# Estimates from a network trained on simulations for known or invented materials

Task: estimate the ML-r2SCAN+rVV10 result for a-Sb₀.₆₉S₀.₂₆As₀.₀₅ (remark: a learned potential made the glass).
Answer: formation energy 0.01 eV/atom